Estimates for ideal, clean interfaces

With surrogate r²SCAN+rVV10, we obtain for sodium(110) on a W-terminated CuAl2-type ditungsten boride (001) substrate (remark: this method has passed no lab check, and failed one on pairs that react) a work of interfacial separation per unit area of 1.65 J m⁻². With surrogate r²SCAN+rVV10, we obtain for P6/mmm YSi2(10-10) on Fm-3m Al(111) an interface separation energy of 1.56 J m⁻².